Learned estimates of DFT results for materials that may not exist (not simulated directly).

We ran ML-r2SCAN on glassy Ti/Ta-doped SnO2 (14 cation % Ti and 4 cation % Ta) (remark: a learned potential made the glass) and found that its static relative permittivity εr is 15.8.

When amorphous Zn62Pd38 oxide is calculated with ML-r2SCAN (remark: a learned potential made the glass), the static relative permittivity εr is 14.6.

When amorphous B33Si59Co8 at 3.114 g/cm³ is calculated with ML-r2SCAN (remark: a learned potential made the glass), the static relative permittivity εr is 22.0.

When amorphous Mg97Ge3 oxide is calculated with ML-r2SCAN (remark: a learned potential made the glass), the static relative permittivity εr is 9.9.

We ran ML-r2SCAN on amorphous Nb51Ge17S32 (remark: a learned potential made the glass) and found that its static relative permittivity εr is 19.0.

When amorphous Si66Se34 is calculated with ML-r2SCAN (remark: a learned potential made the glass), the static relative permittivity εr is 9.9.

When glassy Si25.3Zr6.5Sr2.4O65.9 is calculated with ML-r2SCAN (remark: a learned potential made the glass), the static relative permittivity εr is 6.39.

When amorphous Ta57Te43 oxide is calculated with ML-r2SCAN (remark: a learned potential made the glass), the static relative permittivity εr is 20.8.

When amorphous Sb49P43Te8 is calculated with ML-r2SCAN (remark: a learned potential made the glass), the static relative permittivity εr is 36.6.

When glassy Hf22.9Si5.3Ba4.6Al2.5O64.7 is calculated with ML-r2SCAN (remark: a learned potential made the glass), the static relative permittivity εr is 14.4.

When amorphous Hf82Cu11Nb7 oxide is calculated with ML-r2SCAN (remark: a learned potential made the glass), the static relative permittivity εr is 19.7.

We ran ML-r2SCAN on amorphous Ge84Bi16 oxide (remark: a learned potential made the glass) and found that its static relative permittivity εr is 7.8.

When amorphous Si48Li43Al9 oxide is calculated with ML-r2SCAN (remark: a learned potential made the glass), the static relative permittivity εr is 6.03.

We ran ML-r2SCAN on glassy Y/Sr-doped HfO2 (8 cation % Y and 4 cation % Sr) (remark: a learned potential made the glass) and found that its static relative permittivity εr is 18.8.

We ran ML-r2SCAN on glassy B22.4Si9.9Al5.7O62 (remark: a learned potential made the glass) and found that its static relative permittivity εr is 3.87.

When glassy aluminum-silicon-carbon-hydrogen (12 at.% Al, 31 at.% Si, 26 at.% C and 31 at.% H, mass density 2.240 g cm⁻³) is calculated with ML-r2SCAN (remark: a learned potential made the glass), the static relative permittivity εr is 9.1.

When amorphous Al54Y46 oxide is calculated with ML-r2SCAN (remark: a learned potential made the glass), the static relative permittivity εr is 13.2.

When glassy Zn28.3Ga10B7.3O54.3 is calculated with ML-r2SCAN (remark: a learned potential made the glass), the static relative permittivity εr is 10.9.

When glassy La-doped SnO2 (14 cation % La) is calculated with ML-r2SCAN (remark: a learned potential made the glass), the static relative permittivity εr is 15.7.

We ran ML-r2SCAN on amorphous Sr70Ti30 oxynitride with 48% N (remark: a learned potential made the glass) and found that its static relative permittivity εr is 15.5.

We ran ML-r2SCAN on glassy (Al0.8In0.15Ga0.05)2O3 (remark: a learned potential made the glass) and found that its static relative permittivity εr is 9.8.

When amorphous Ga91Si9 oxide is calculated with ML-r2SCAN (remark: a learned potential made the glass), the static relative permittivity εr is 10.4.

When glassy Al22.6Si15.1Hf4.2O29.7N28.5 is calculated with ML-r2SCAN (remark: a learned potential made the glass), the static relative permittivity εr is 9.9.

We ran ML-r2SCAN on glassy ZrZnSe8 (remark: a learned potential made the glass) and found that its static relative permittivity εr is 12.0.